ML-DFT (r2SCAN) gives Au3Ru/a-Al2O3, with 7 O/nm² at the interface (remark: a learned potential made the glass) an unrelaxed W_sep of 2.05 J/m^2. ML-DFT (r2SCAN) predicts that crystalline AlIr/a-HfO2, with 4.5 O/nm² at the interface (remark: a learned potential made the glass) has an unrelaxed W_sep of 3.92 J/m^2. ML-DFT (r2SCAN) predicts that Ba3Bi/a-Al2O3 (remark: a learned potential made the glass) has an unrelaxed W_sep of 2.20 J/m^2. ML-DFT (r2SCAN) predicts that Tl3In on amorphous ZrO2 (remark: a learned potential made the glass) has an unrelaxed W_sep of 0.33 J/m^2. ML-DFT (r2SCAN) gives Mg3Hf/a-Al2O3 (remark: a learned potential made the glass) an unrelaxed W_sep of 1.66 J/m^2. ML-DFT (r2SCAN) gives largely disordered BaPt/a-HfO2, with 7 O/nm² at the interface (remark: a learned potential made the glass) an unrelaxed W_sep of 2.83 J/m^2. ML-DFT (r2SCAN) predicts that Tc3Pt on amorphous SiO2 (remark: a learned potential made the glass) has an unrelaxed W_sep of 1.00 J/m^2. ML-DFT (r2SCAN) predicts that crystalline TaZrC2/a-HfO2, with 2 O/nm² at the interface (remark: a learned potential made the glass) has an unrelaxed W_sep of 3.60 J/m^2. ML-DFT (r2SCAN) predicts that Pt3Pd/a-ZrO2, with 4.5 O/nm² at the interface (remark: a learned potential made the glass) has an unrelaxed W_sep of 2.15 J/m^2. ML-DFT (r2SCAN) gives WSi3 on amorphous Al2O3 (remark: a learned potential made the glass) an unrelaxed W_sep of 1.31 J/m^2. ML-DFT (r2SCAN) gives crystalline RuTi/a-ZrO2, with 4.5 O/nm² at the interface (remark: a learned potential made the glass) an unrelaxed W_sep of 4.02 J/m^2. ML-DFT (r2SCAN) gives Al3Ru on amorphous ZrO2 (remark: a learned potential made the glass) an unrelaxed W_sep of 2.13 J/m^2. ML-DFT (r2SCAN) predicts that Rh3Ta/a-HfO2 (remark: a learned potential made the glass) has an unrelaxed W_sep of 2.14 J/m^2. ML-DFT (r2SCAN) gives La3W/a-HfO2 (remark: a learned potential made the glass) an unrelaxed W_sep of 2.95 J/m^2. ML-DFT (r2SCAN) gives Hf3Sc on amorphous HfSiO4 (remark: a learned potential made the glass) an unrelaxed W_sep of 3.17 J/m^2. ML-DFT (r2SCAN) gives AuY/a-HfO2, with 2 O/nm² at the interface (remark: a learned potential made the glass) an unrelaxed W_sep of 3.48 J/m^2. ML-DFT (r2SCAN) predicts that crystalline Mo3WC4/a-SiO2 (remark: a learned potential made the glass) has an unrelaxed W_sep of 0.50 J/m^2. ML-DFT (r2SCAN) gives Mo3Lu/a-Al2O3 (remark: a learned potential made the glass) an unrelaxed W_sep of 2.92 J/m^2. ML-DFT (r2SCAN) predicts that Cr3Rh/a-HfO2, with 7 O/nm² at the interface (remark: a learned potential made the glass) has an unrelaxed W_sep of 2.60 J/m^2. ML-DFT (r2SCAN) gives crystalline IrNbN2 on amorphous ZrO2 (remark: a learned potential made the glass) an unrelaxed W_sep of 2.31 J/m^2. ML-DFT (r2SCAN) predicts that largely disordered SrW on amorphous HfO2 (remark: a learned potential made the glass) has an unrelaxed W_sep of 3.05 J/m^2. ML-DFT (r2SCAN) gives Rh3Hf/a-ZrO2 (remark: a learned potential made the glass) an unrelaxed W_sep of 2.61 J/m^2. ML-DFT (r2SCAN) predicts that titanium/a-ZrO2 (remark: a learned potential made the glass) has an unrelaxed W_sep of 4.85 J/m^2. ML-DFT (r2SCAN) predicts that largely disordered AlY/a-SiO2 (remark: a learned potential made the glass) has an unrelaxed W_sep of 2.82 J/m^2. ML-DFT (r2SCAN) predicts that MoTa on amorphous HfSiO4 with 2 O/nm² between them (remark: a learned potential made the glass) has an unrelaxed W_sep of 1.86 J/m^2. ML-DFT (r2SCAN) predicts that CaIr/a-SiO2 (remark: a learned potential made the glass) has an unrelaxed W_sep of 1.94 J/m^2. ML-DFT (r2SCAN) predicts that largely disordered Re3Mo/a-HfO2 (remark: a learned potential made the glass) has an unrelaxed W_sep of 2.73 J/m^2. ML-DFT (r2SCAN) predicts that crystalline HfTiN2/a-ZrO2 (remark: a learned potential made the glass) has an unrelaxed W_sep of 2.58 J/m^2. ML-DFT (r2SCAN) predicts that RuSc/a-SiO2 (remark: a learned potential made the glass) has an unrelaxed W_sep of 2.63 J/m^2. ML-DFT (r2SCAN) predicts that HfLa/a-HfO2 (remark: a learned potential made the glass) has an unrelaxed W_sep of 2.99 J/m^2. ML-DFT (r2SCAN) predicts that Pt3Hf/a-HfO2, with 7 O/nm² at the interface (remark: a learned potential made the glass) has an unrelaxed W_sep of 3.83 J/m^2. ML-DFT (r2SCAN) gives crystalline MoWN2/a-SiO2 (remark: a learned potential made the glass) an unrelaxed W_sep of 1.12 J/m^2.